Estimates, from a fitted model

ML-estimated band gap [eV]
CsLaTeSe3 [Cmcm] = 1.61
LaNF₅O₁₆ = 3.61
Cs0.66Rb0.34SnI3 = 1.37
AsTl₃Ta₂S₁₁ = 1.81
RbBiTe₂ = 0.58
CeHSe0.63S0.37 = 1.75
Ca₂ZnMoO₆ = 2.73
BaLi₁.₈Ag₀.₂SnSe₄ = 1.96
Rb₂SeWO₆ = 4.10
NaRbTe = 2.64
Rb2TiSnS5 = 1.76
Pb₀.₈₅Ba₀.₁₅S = 1.13
CsScS₂ = 3.18
RbYS₆ = 2.41
Ca0.7Eu0.3TiO3 [Pnma] = 2.35
Ga₃₂Ir₆C₂₁ = 1.44